Task: estimate the ML-r2SCAN+D4 result for P2Sb4Se3 in P-3m1, #164.
Answer: modulus of rigidity (G) 23.4 GPa

Task: estimate the ML-r2SCAN result for OsTaZr in P4/nmm, #129.
Answer: modulus of rigidity (G) 91 GPa